Machine-learning estimates for real and hypothetical materials (not first-principles results).

the tetragonal zirconia(001)/tetragonal magnesium fluoride (110) heterointerface, fit 2 was studied in ML-r²SCAN+rVV10 with HSE06 band edges, where its valence offset (film less substrate) equals 2.2 eV.
Within ML-r²SCAN+rVV10 with HSE06 band edges, Pnnm RuP2(101) on F-43m BeTe(110), fit 2 is found to have a valence offset (film less substrate) of 0.3 eV.
F-43m ZnTe(110) on P63mc CdS(0001)A was studied in ML-r²SCAN+rVV10 with HSE06 band edges, where its valence offset (film less substrate) equals 1.1 eV.
Within ML-r²SCAN+rVV10 with HSE06 band edges, the hexagonal tungsten diselenide (0001)/orthorhombic RbO(001) heterointerface is found to have a valence offset (film less substrate) of -0.3 eV.
the orthorhombic tantalum(V) nitride (001)/cubic strontium oxide (100) heterointerface was studied in ML-r²SCAN+rVV10 with HSE06 band edges, where its valence offset (film less substrate) equals 1.6 eV.
the cubic lead telluride (100)/rock-salt magnesium oxide (100) heterointerface was studied in ML-r²SCAN+rVV10 with HSE06 band edges, where its valence offset (film less substrate) equals 1.8 eV.
the β-PbF2(110)/tetragonal CuBSe2(110) heterointerface was studied in ML-r²SCAN+rVV10 with HSE06 band edges, where its valence offset (film less substrate) equals -2.6 eV.
Pnma SrHfO3(001) on Pnnm FeAs2(010) was studied in ML-r²SCAN+rVV10 with HSE06 band edges, where its valence offset (film less substrate) equals -2.9 eV.